# ML estimates for real and hypothetical materials

Calculations on LaFe₃Cu₂Sb₃P₂ (No. 36) with ML-r2SCAN meta-GGA yield a plasma frequency of 1.5 eV.
Calculations on PrYAlCu (No. 114) with ML-r2SCAN meta-GGA yield a plasma frequency of 2.7 eV.
Calculations on CaLaRh (No. 166) with ML-r2SCAN meta-GGA yield a plasma frequency of 2.4 eV.
Calculations on Ca2YZn2Ga4Co6 (Cmmm) with ML-r2SCAN meta-GGA yield an unscreened plasma frequency ω_p from the r²SCAN functional of 2.4 eV.
With ML-r2SCAN meta-GGA, we obtain for InTi₂Ru (No. 71) a plasma frequency of 2.9 eV.
With ML-r2SCAN meta-GGA, we obtain for ScPd₂Mg (No. 59) a plasma frequency of 5.4 eV.
With ML-r2SCAN meta-GGA, we obtain for ScPd₄Y₅ (No. 123) a plasma frequency of 4.2 eV.
With ML-r2SCAN meta-GGA, we obtain for NpNiIr (No. 74) a plasma frequency of 2.8 eV.
Calculations on MgAu₄Zn₈ (No. 139) with ML-r2SCAN meta-GGA yield a plasma frequency of 6.2 eV.
Calculations on Tl9NiSbPd12 (Pm) with ML-r2SCAN meta-GGA yield an unscreened plasma frequency ω_p from the r²SCAN functional of 3.4 eV.
Calculations on Fe₅Ga₂B₂ (No. 64) with ML-r2SCAN meta-GGA yield a plasma frequency of 2.7 eV.
With ML-r2SCAN meta-GGA, we obtain for Dy₂RhAs₂ (No. 123) an unscreened plasma frequency ω_p from the r²SCAN functional of 3.6 eV.
Calculations on Rh2Fe (Cmcm) with ML-r2SCAN meta-GGA yield a plasma frequency of 3.7 eV.
With ML-r2SCAN, from the Fermi surface, we obtain for Cu₆N₂Si (No. 71) a mean plasma energy ħω_p of 2.9 eV.
With ML-r2SCAN meta-GGA, we obtain for Sr2InTeO6 (P21/c) a plasma frequency of 2.5 eV.
Calculations on SrMn₃ (No. 221) with ML-r2SCAN meta-GGA yield a plasma frequency of 3.0 eV.
With ML-r2SCAN meta-GGA, we obtain for CaSc₅Ag₂ (No. 71) a plasma frequency of 2.1 eV.
With ML-r2SCAN meta-GGA, we obtain for VRh14Ga (P4/mmm) a plasma frequency of 4.9 eV.
Calculations on Mg2HfZn9 (R-3m) with ML-r2SCAN meta-GGA yield a plasma frequency of 4.4 eV.
With ML-r2SCAN meta-GGA, we obtain for SrPdPtSn₂ (No. 156) a plasma frequency of 5.1 eV.
Calculations on YK (No. 55) with ML-r2SCAN meta-GGA yield a plasma frequency of 1.8 eV.
With ML-r2SCAN meta-GGA, we obtain for Ti3Pd2Al (C2) an unscreened plasma frequency ω_p from the r²SCAN functional of 2.0 eV.
With ML-r2SCAN meta-GGA, we obtain for NiCu₅Al₆ (No. 65) a plasma frequency of 5.8 eV.
With ML-r2SCAN meta-GGA, we obtain for Nb₆MgRh (No. 200) a plasma frequency of 3.7 eV.
With ML-r2SCAN meta-GGA, we obtain for ZrSi3Ru6W2 (P-62c) a plasma frequency of 2.5 eV.
With ML-r2SCAN meta-GGA, we obtain for Ti3Rh5 (Cmmm) a plasma frequency of 3.5 eV.
With ML-r2SCAN meta-GGA, we obtain for Ba₈Bi₂SeS₃ (No. 11) a plasma frequency of 0.8 eV.
With ML-r2SCAN meta-GGA, we obtain for IrAg₆Zn₅ (No. 71) a plasma frequency of 5.5 eV.
With ML-r2SCAN, from the Fermi surface, we obtain for ZrNi₃ (No. 194) a mean plasma energy ħω_p of 2.5 eV.
With ML-r2SCAN meta-GGA, we obtain for Mg24Si7GePd8 (Pm-3m) a plasma frequency of 3.1 eV.
With ML-r2SCAN+rVV10, we obtain for Sr₂YAg₆Sn₆Se₈ (No. 148) a plasma frequency of 1.9 eV.
Calculations on SrScGa2Al2 (P-3m1) with ML-r2SCAN meta-GGA yield a plasma frequency of 3.9 eV.